a-La0.8Zr0.2O1.6 deposited on GaN was studied in ML-r2SCAN with hybrid band edges (remark: a learned potential made the glass; this method failed a lab check), where its conduction band offset ΔEc (positive if lower in GaN) equals 1.8 eV.